Calculated results with some random noise added

compound & space group & system & method & remark & result \\
\hline
zircon-type HfSiO4 & - & Y substituting for Hf next to a H_i interstitial & approximate HSE06 & - & location of ε(+1/0) above the valence band edge 0.33 eV \\
monoclinic HfO2 & P21/c & nearest-neighbour configuration of Zr substituting for Hf and interstitial Li & approximate HSE06 & some electrons of Zr_Hf–Li_i(0) may be the host's own & transition level above valence band (+1/0) 5.07 eV \\
α-Al2O3 & - & C_Al-Mg_Al complex & approximate HSE06 & - & 0/-1 ionization level above the VBM 5.61 eV \\
3C-SiC & - & substitutional aluminum on the silicon sublattice & approximate HSE06 & Al_Si(0) may not be converged & thermodynamic charge transition level (0/-1) from the valence band 0.6 eV \\
crystalline InGaZnO4, with Ga and Zn ordered in rows & - & substitutional Sn on the In site as a nearest neighbour of a single N atom replacing O & approximate HSE06 & - & transition level for +1/0 relative to the VBM 1.21 eV \\
α-GaN & - & O on N's site next to interstitial N & approximate HSE06 & O_N–N_i(-2) has rearranged away from the named sites & 0/-2 thermodynamic level (from VBM) 2.68 eV \\
low quartz (SiO2) & - & nearest-neighbour pair of a single H interstitial and F on the O sublattice & approximate HSE06 & - & (0/-2) level measured from the valence band maximum 6.88 eV \\
cubic Y2O3 & - & single O interstitial in the first coordination shell of Ge occupying one Y site & approximate HSE06 & - & ε(+2/+1) − E_V 0.83 eV \\
β-Si3N4 & - & complex of Hf at a Si site and a P atom occupying a Si site & approximate HSE06 & - & position of the +1/-1 level above the VBM 3.33 eV \\
2H-WS2 & P63/mmc & N_S substitutional defect paired with a vacant W site at nearest-neighbour distance & approximate HSE06 & N_S–v_W(-3) may not be converged & -2/-3 thermodynamic level (from VBM) 1.29 eV \\
monoclinic ZrO2 & - & La_Zr-V_O complex & approximate HSE06 & - & +2/+1 charge-state transition energy above the VBM -0.17 eV \\
zinc-blende GaAs & F-43m & nearest-neighbor pair of a missing As atom and S substituting for As & approximate HSE06 & the host may rearrange around S_As–v_As(0); S_As–v_As can rearrange into a lower defect & (+2/0) level measured from the valence band maximum 1 eV \\